Surrogate-model predictions

4H-SiC, substitutional Mn on the Si site in the first coordination shell of a single B atom replacing C / estimated HSE06 (remark: shallow levels aren't counted) / ε(0/-1) above the valence band maximum 1.84 eV